Estimated by a model fitted to DFT

crystal & theory & remark & result \\
\hline
Pm-3m ScAl3(111) on Fm-3m K2S(111) & estimated r2SCAN+rVV10 & this method failed a lab check: work of separation & work of interfacial separation 0.4 J m-2 \\
HfIr$_{3}$(110) [Pm-3m] grown on NbP(001) [I4$_{1}$md] & estimated r2SCAN+rVV10 & - & work of interfacial separation 5.2 J m-2 \\
KLaS$_{2}$(10-14) [R-3m] grown on BaF$_{2}$(110) [Fm-3m] & estimated r2SCAN+rVV10 & - & work of interfacial separation 0.7 J m-2 \\
I4/mmm TiH2(101) on Fm-3m Al(100) & estimated r2SCAN+rVV10 & - & work of interfacial separation 2 J m-2 \\
Im-3m Cr(110) on Cmcm Fe3Al2Si4(021) & estimated r2SCAN+rVV10 & - & work of interfacial separation 4.1 J m-2 \\
Ca(111) in contact with 4H-structured SiC(10−10) & estimated r2SCAN+rVV10 & this method failed its lab check & work of separation (WoS) 2.8 J m-2 \\
Ti$_{2}$C(100) [Fd-3m] grown on SrZrO$_{3}$(110) [Pm-3m] & estimated r2SCAN+rVV10 & this method failed a lab check: work of separation & work of interfacial separation 2.4 J m-2 \\
InGaP$_{2}$(112) [P-4m2] [zincblende (110)] grown on YPtSb(110) [F-43m] & estimated r2SCAN+rVV10 & - & work of interfacial separation 1.3 J m-2 \\